ZrH2 [I4/mmm], (101) surface | ML-r2SCAN | adsorption energy of OOH by r2SCAN 2.46 eV
Ta2GaC [P63/mmc] | ML-PBEsol+SOC | resistivity at 300 K 19.0 μΩ cm
RbLi2InBr6 [R-3] | ML-r2SCAN+rVV10 | hole mass 4.1 m_e
amorphous Sb62B24P14 oxide | ML-r2SCAN with HSE06's shift (remark: a learned potential made the glass; this method failed a lab check) | predicted Tauc gap 3.67 eV
Pt5Ge10Au3 [P-3m1, trigonal] | ML-r2SCAN | bulk modulus 124 GPa
potassium(110) bonded to osmium diboride (110) | ML-r2SCAN+rVV10 (remark: this method failed a lab check) | work of separation 1.51 J/m²
Ag2FeS3 [C2/m, monoclinic], (20-1) surface | ML-r2SCAN+rVV10 | surface energy 0.46 J/m²
CrTa3(PO4)6 [P-31m, trigonal] | ML-r2SCAN+U and HSE06 | static dielectric constant 8.7
MnAs2Pt3O11 [I-4m2, tetragonal] | ML-r2SCAN+rVV10 | hole mass 4.3 m_e
nickel carbide (01-12)/AlGaAs2(112) [zincblende (110)] junction | ML-r2SCAN+rVV10 (remark: this method failed a lab check) | work of separation 2.64 J/m²
vanadium phosphide/gallium nitride (000-1) | ML-r2SCAN with HSE06 band edges (remark: this method failed a lab check) | electron barrier 0.23 eV
WNi4/O-terminated diamond(110) | ML-r2SCAN with HSE06 band edges (remark: this method failed a lab check) | electron barrier 3.65 eV